Estimated by a model fitted to DFT

formula & theory & remark & result \\
\hline
Cmce Ga(111) on I41md NbAs(101) & ML-r2SCAN+rVV10 & - & work per unit area to separate the interface into two free surfaces 2.25 J m⁻² \\
Cmcm TaB(001) on P21/m MoTe2(001) & ML-r2SCAN+rVV10 & - & work per unit area to separate the interface into two free surfaces 1.4 J m⁻² \\
Li(110) on rock salt-structured CaO(110) & ML-r2SCAN+rVV10 & this method failed a lab check: a work of adhesion's change between two substrates & reversible work per unit area to separate the interface into two free surfaces 1.47 J m⁻² \\
CaO2H2(0001) with a NbIr(100) overlayer & ML-r2SCAN+rVV10 & this method failed a lab check: work of separation & work per unit area to separate the interface into two free surfaces 1.44 J m⁻² \\
Li2S(111) with a PdSi(101) overlayer & ML-r2SCAN+rVV10 & this method failed a lab check: work of separation & work per unit area to separate the interface into two free surfaces 0.6 J m⁻² \\
I41/amd YSi2(001) on Im-3m W(110) & ML-r2SCAN+rVV10 & - & work per unit area to separate the interface into two free surfaces 4.01 J m⁻² \\
Cu2CdSiTe4(110) with a NiMnSb(110) overlayer & ML-r2SCAN+rVV10 & this method failed a lab check: work of separation & work per unit area to separate the interface into two free surfaces 1.33 J m⁻² \\
ZrCoBi(110) with a CoGe2(111) overlayer & ML-r2SCAN+rVV10 & this method failed a lab check: work of separation & work per unit area to separate the interface into two free surfaces 2.06 J m⁻² \\